Estimates, from a fitted model

For each compound: ML-estimated band gap [eV]; ML-estimated highest phonon frequency [cm⁻¹]; ML-estimated energy of formation [eV per atom]
Sn₁.₄Ge₀.₆S₃ is 1.92 400 -0.48
Sr₀.₀₅Ba₀.₉₅Li₂GeS₄ (I-42m) is 3.63 460 -1.47
K₂NbAgS₃.₈₅O₀.₁₅ is 2.63 530 -1.12
Zn₀.₉₆₅Cd₀.₀₃₅S is 3.55 330 -1.04
SmAlSb₅As₃O₂₀ is 3.89 930 -1.88
Cu₂SeO₃ is 2.48 740 -0.76
Lu0.63Ho0.37VO4 is 3.66 910 -3.15
KZnPSe4 is 2.54 440 -0.70
BaPr₂S₄ is 2.72 320 -2.42
Ba₁.₇₅EuP₂Sr₀.₂₅ is 0.94 230 -1.31
Tl₆Ca(TeO₅)₂ is 2.59 640 -1.25
SbO₀.₇S₀.₃Br (Pnma) is 2.46 610 -0.92
BeAlAgTe3 is 2.33 450 -0.42
Ag₂SnTe₃ is 0.23 190 -0.15
CsSb₀.₉₆Bi₀.₀₄Te₂ is 0.41 170 -0.58
Hf₀.₀₉Pt₀.₉₁O₂ (P2₁/c) is 1.59 750 -0.87